* Cu₂IrO₅ (copper iridium oxide) (space group #14): ML-r²SCAN, from the Fermi surface mean intraband plasma frequency 1.10 eV
* intermetallic Sc₂Cu₂Al (space group #127): ML-r2SCAN bare plasma frequency ωpl 4.22 eV
* YSc₂CuO (yttrium scandium copper oxide) (space group #123): ML-r2SCAN bare plasma frequency ωpl 2.82 eV
* Ba2 Pd3 Sc1 Ti1 Zr2 (space group #12): ML-r2SCAN bare plasma frequency ωpl 2.02 eV
* Zr2ZnSi2 (space group Immm): ML-r2SCAN bare plasma frequency ωpl 3.25 eV
* Ir12 La15 Lu5 Ru18 Sr10 (space group #1): ML-r2SCAN bare plasma frequency ωpl 1.73 eV
* intermetallic Ho₇Co₄TlAl₁₂ (space group #83): ML-r2SCAN bare plasma frequency ωpl 2.11 eV
* intermetallic Sc₂Cr₃Co (space group #63): ML-r2SCAN bare plasma frequency ωpl 2.28 eV
* intermetallic Hf₆PdSn₂ (space group #189): ML-r²SCAN+rVV10 bare plasma frequency ωpl 3.80 eV
* intermetallic Pd₁₂PtAg₃ (space group #65): ML-r2SCAN bare plasma frequency ωpl 5.00 eV
* La16Y3AlGa6 (space group Cmc21): ML-r2SCAN bare plasma frequency ωpl 1.37 eV
* Ca5 I4 Sb1 (space group #47): ML-r²SCAN, from the Fermi surface mean intraband plasma frequency 3.01 eV
* intermetallic GdFeNi₂ (space group #194): ML-r2SCAN bare plasma frequency ωpl 2.99 eV
* intermetallic ScPdW₄ (space group #216): ML-r2SCAN bare plasma frequency ωpl 4.11 eV
* intermetallic Sc₈FeCu₂ (space group #12): ML-r2SCAN bare plasma frequency ωpl 1.39 eV
* Sc₂ZrSnN (scandium zirconium tin nitride) (space group #123): ML-r2SCAN bare plasma frequency ωpl 3.76 eV
* intermetallic Mg₆AuAl₃ (space group #11): ML-r2SCAN bare plasma frequency ωpl 5.29 eV
* SNb2Si (space group P-62m): ML-r2SCAN bare plasma frequency ωpl 3.05 eV
* Ca2Zn2InGa2Pt3 (space group P-4m2): ML-r2SCAN bare plasma frequency ωpl 5.27 eV
* intermetallic Ti₂Cu₂Be₁₅ (space group #166): ML-r2SCAN bare plasma frequency ωpl 3.57 eV
* Ta₂CoGe₂ (tantalum cobalt germanide) (space group #127): ML-r2SCAN bare plasma frequency ωpl 2.41 eV
* intermetallic MgPd₂Pt₅ (space group #139): ML-r2SCAN bare plasma frequency ωpl 4.70 eV
* Bi2 Mg2 Ni1 Pd17 Te4 (space group #156): ML-r2SCAN bare plasma frequency ωpl 2.93 eV
* intermetallic YWPdGa (space group #216): ML-r2SCAN bare plasma frequency ωpl 3.91 eV
* Cu8HgMn7O16 (space group R3m): ML-r²SCAN+U bare plasma frequency ωpl 0.95 eV
* ordered NiIn₀.₅Al₀.₅ (space group #194): ML-r2SCAN bare plasma frequency ωpl 5.73 eV
* Fe6TeAs3Se2 (space group C2/m): ML-r²SCAN+rVV10 bare plasma frequency ωpl 1.76 eV
* Ga1 Mg2 O1 Sr1 (space group #107): ML-r2SCAN bare plasma frequency ωpl 4.15 eV
* Zn₂TiWN₄ (zinc titanium tungsten nitride) (space group #194): ML-r2SCAN bare plasma frequency ωpl 1.57 eV
* Ag23 Al4 Ca2 In1 Sc4 (space group #2): ML-r2SCAN bare plasma frequency ωpl 3.35 eV
* Sc6PdSn2 (space group P-62m): ML-r2SCAN bare plasma frequency ωpl 2.56 eV
* HfAg₂Ge (hafnium silver germanide) (space group #123): ML-r2SCAN bare plasma frequency ωpl 4.66 eV